Approximate values: calculated results with some random noise added.

The work of separation that approximate r2SCAN+rVV10 assigns to CsCl-type TmTl(110) on top of monoclinic Sc₂Si₂O₇(110) (remark: this method failed a lab check: work of separation) is about 0.9 J/m^2.
The approximate r2SCAN+rVV10 value of the work of separation for cubic ZrC(100) on top of tetragonal FePt(101) is 2.6 J/m^2.
The approximate r2SCAN+rVV10 work of separation for cubic InSb(111)A on top of hexagonal WS₂(0001) is about 0.42 J/m^2.
What does approximate r2SCAN+rVV10 give for the work of separation of P4132 Ta3Al2C(100) on I4/mmm SrO2(001) (remark: this method failed a lab check: work of separation)? about 6.83 J/m^2.
The approximate r2SCAN+rVV10 number for the work of separation of cubic MgSe(100) on top of monoclinic As₂Te₃(001) is 0.28 J/m^2.
This section concerns trigonal Co₂AlSi₂(11-20) on top of cubic GaP(110) (remark: this method failed a lab check: work of separation), whose work of separation in approximate r2SCAN+rVV10 is about 1.54 J/m^2.
In this work, the work of separation for rhombohedral BaTiO₃(11-20) on top of tetragonal Bi₂O₂Se(103) at the approximate r2SCAN+rVV10 level is 1.7 J/m^2.
Within the approximate r2SCAN+rVV10 approximation, the work of separation for Pb(001) on MnP-type NiSi(111) takes the value 1.3 J/m^2.
The work of separation obtained with approximate r2SCAN+rVV10 for hexagonal Cr₂AlC(0001) on top of hexagonal BaAgP(10-10) (remark: this method failed a lab check: work of separation) is about 2.40 J/m^2.
In the case of Bi(0001) on YB6(111) (calcium hexaboride structure), the work of separation from approximate r2SCAN+rVV10 is 0.28 J/m^2.
In this work, the work of separation for Au(001) on ZrO₂(210) (polar orthorhombic hafnia type) (remark: this method failed a lab check: a work of adhesion's change between two substrates) at the approximate r2SCAN+rVV10 level is about 1.01 J/m^2.
The short answer is that the approximate r2SCAN+rVV10 work of separation for cubic BaSnO₃(110) on top of hexagonal In₂Se₃(10-10) is about 0.84 J/m^2.
This section concerns SiC(111)B [F-43m] on top of hexagonal K₃Bi(0001), whose work of separation in approximate r2SCAN+rVV10 is 1.7 J/m^2.
At the approximate r2SCAN+rVV10 level, the work of separation for Cd(0001) on rock salt-type MgO(001) (remark: this method failed a lab check: a work of adhesion's change between two substrates) is 0.5 J/m^2.
The approximate r2SCAN+rVV10 prediction for the work of separation of Pb(111) on V-ended VB2(0001) (aluminium diboride structure) is 2.42 J/m^2.
Applied to TiSi₂(001) [Fddd] on top of cubic CaO(100) (remark: this method failed a lab check: work of separation), approximate r2SCAN+rVV10 gives the work of separation as about 0.55 J/m^2.
